These calculated values have been blurred a little, so none is exact.

Result for Al migration by the vacancy mechanism in La2O3 (P-3m1, hexagonal, on La's site, paired with a vacancy of La, charge -3) (remark: The lowest form's or the saddle's largest moves, in the smaller cell and then in HSE06, add up to over 0.8 Å, so HSE06's value is less sure), approximate r2SCAN meta-GGA level, upper bound for the barrier height of long-range 3-D migration: 2.07 eV.
For a system consisting of Pnnm FeSe2(101) on P31c Ge3N4(10-10), the approximate r2SCAN+rVV10 with HSE06 band edges CBO (FeSe2 − Ge3N4) is -1.82 eV.
The approximate r2SCAN meta-GGA number for the (0/2+) charge transition level above the VBM of fluorine at the oxygen position adjacent to phosphorus at the silicon position in hafnon (HfSiO4) is about 2.96 eV.
Estimated (2+/3+) charge transition level below the CBM for hafnium at the silicon position adjacent to sulfur at the oxygen position in α-quartz SiO2 (remark: Hf_Si–S_O(+3) may not be converged; the host may rearrange around Hf_Si–S_O(+2)) (approximate HSE06 hybrid DFT): about 6.92 eV.
The predicted (2-/-) charge transition level above the VBM for copper at the gallium position adjacent to nitrogen at the arsenic position in zinc blende GaAs (F-43m), using approximate HSE06 hybrid DFT, is about 0.95 eV.
For the Ta host with Br solute at T = 650 K, the grain boundary segregation free energy expected from approximate r2SCAN meta-GGA is -1.35 eV.
Note that the approximate HSE06 hybrid DFT binding energy of the complex (neutral defects, isolated defects minus complex) for chlorine at the tellurium position adjacent to chlorine at the tellurium position in zinc blende CdTe (F-43m) (remark: the host may rearrange around Cl_Te–Cl_Te(0)) is about -0.42 eV.
Next is hafnium at the gallium position adjacent to sulfur at the oxygen position in β-Ga2O3, where approximate r2SCAN meta-GGA puts the relative energy of the most stable configuration found at 4.4 Å separation (q = +1, closest pair set to zero) at -0.54 eV.
The approximate r2SCAN meta-GGA value of the E(solute at interface) − E(solute in bulk In0.5Al0.5As) for an interfacial Zn impurity occupying the Al, Ga or In site in the In0.5Al0.5As-on-In0.5Ga0.5As(001) heterostructure (1.44 × 10¹⁴ atoms per square centimeter) is about -0.16 eV.
Note on B migration by the vacancy mechanism in Si (Fd-3m, diamond-cubic, on Si's site, paired with a vacancy of Si, charge 0, unpaired electrons: 1): highest solute-jump saddle-point energy E_sp with approximate r2SCAN meta-GGA is 2.1 eV.
The approximate HSE06 hybrid DFT number for the 3D migration barrier of interstitial phosphorus diffusion in bixbyite In2O3 (Ia-3, +5 charge state) (remark: r2SCAN's barrier changed by -0.57 eV from the smaller supercell to the larger, so it may not be converged in the cell's size) is 2.67 eV.
Within approximate r2SCAN meta-GGA, the 3D migration barrier for Pd migration by the interstitial mechanism in BN (F-43m, zinc-blende, charge +2, unpaired electrons: 2) (remark: If the spin changes on the way, to 0 unpaired electrons, the barrier in r2SCAN could be as low as 2.29 eV; In HSE06 the form with 0 unpaired electrons is 0.10 eV lower, and its own barrier is 2.36 eV) comes to 1.55 eV.
Evaluating the E(solute at interface) − E(solute in bulk In0.5Ga0.5As) for Mg in place of Ga or In at the interface of In0.5Ga0.5As on InP(001) (1.43×10¹⁴ per cm²) with approximate r2SCAN meta-GGA gives 0.07 eV.
Note on calcium at the lanthanum position adjacent to nitrogen at the oxygen position in rhombohedral perovskite LaAlO3 (remark: the host may rearrange around Ca_La–N_O(+1)): (-/+) charge transition level above the VBM with approximate PBE0 is 2.03 eV.
The approximate PBE0 value of the (-/+) charge transition level above the VBM for nitrogen at the oxygen position adjacent to sulfur at the oxygen position in beta-Ga2O3 is 3.09 eV.
For Nb migration by the vacancy mechanism in Rh (Fm-3m, fcc, on Rh's site, paired with a vacancy of Rh), we find the approximate r2SCAN meta-GGA highest solute-jump saddle-point energy E_sp to be 1.23 eV.
Estimated energy difference ΔE (Si site in the bulk-like region of Si0.5Ge0.5 minus main interfacial site) for substitutional In on Ge or Si sites at the Si0.5Ge0.5/Si(111) interface (1.95 × 10¹⁴ atoms per square centimeter) (remark: the alloy is an ordered stand-in) (approximate HSE06 hybrid DFT): about 0.0 eV.
Entry for bismuth sitting on arsenic or phosphorus sites where the In0.5Ga0.5P layer meets the underlying GaAs(001) (1.56 × 10¹⁴ atoms per square centimeter): approximate HSE06 hybrid DFT change in the band offsets of In0.5Ga0.5P relative to GaAs = 0.0 eV.
